Estimates for ideal, clean interfaces

P-3m1 BaMg2P2(0001) on R-3m Bi2Se3(0001)
functional: ML-predicted r2SCAN+rVV10
ideal work of separation: 0.6 J/m2

La$_2$O$_2$S(0001) [P-3m1] covered by Y$_4$C$_5$(010) [Pbam]
functional: ML-predicted r2SCAN+rVV10
remark: this method failed a lab check: work of separation
ideal work of separation: 1.5 J/m2

PbZrO$_3$(011) [Pbam] covered by CrB(010) [Cmcm]
functional: ML-predicted r2SCAN+rVV10
remark: this method failed a lab check: work of separation
ideal work of separation: 1.7 J/m2

SrHg(110) [Pm-3m] covered by PrMg$_2$(111) [Fd-3m]
functional: ML-predicted r2SCAN+rVV10
ideal work of separation: 1.4 J/m2

Pnma YScO3(001) on P63/mmc CuScO2(11-20)
functional: ML-predicted r2SCAN+rVV10
ideal work of separation: 1.7 J/m2

Nb$_4$O$_5$(201) [P4$_2$/nmc] covered by AuSn$_4$(001) [Ccce]
functional: ML-predicted r2SCAN+rVV10
ideal work of separation: 1.2 J/m2

TaP(001) [I4$_1$md] covered by TiW(110) [Fd-3m] [bcc (110)]
functional: ML-predicted r2SCAN+rVV10
ideal work of separation: 4.8 J/m2

RbLuSe$_2$(10-14) [R-3m] covered by Nb(111) [Im-3m]
functional: ML-predicted r2SCAN+rVV10
remark: this method failed a lab check: work of separation
ideal work of separation: 1.2 J/m2

ZrTe$_3$(001) [P2$_1$/m] covered by Hf(10-11) [P6$_3$/mmc]
functional: ML-predicted r2SCAN+rVV10
ideal work of separation: 2.3 J/m2

As(0001) [R-3m] covered by Mo(110) [Im-3m]
functional: ML-predicted r2SCAN+rVV10
ideal work of separation: 2.2 J/m2

Ru$_7$B$_3$(0001) [P6$_3$mc] covered by PtIn$_2$(111) [Fm-3m]
functional: ML-predicted r2SCAN+rVV10
ideal work of separation: 2.9 J/m2

Fm-3m Rh(111) on Imma BaAg2(011)
functional: ML-predicted r2SCAN+rVV10
ideal work of separation: 2.4 J/m2

SrF$_2$(110) [Fm-3m] covered by K$_2$SiF$_6$(110) [Fm-3m]
functional: ML-predicted r2SCAN+rVV10
ideal work of separation: 0.5 J/m2

BaGeF$_6$(01-12) [R-3m] covered by Pb(100) [Fm-3m]
functional: ML-predicted r2SCAN+rVV10
remark: this method failed a lab check: work of separation
ideal work of separation: 0.4 J/m2

TbMg(100) [Pm-3m] covered by Ir$_4$Si$_5$(001) [P2$_1$/m]
functional: ML-predicted r2SCAN+rVV10
ideal work of separation: 3.6 J/m2

Pm-3m LuPd(111) on I4/mmm VNi3(112)
functional: ML-predicted r2SCAN+rVV10
ideal work of separation: 3.5 J/m2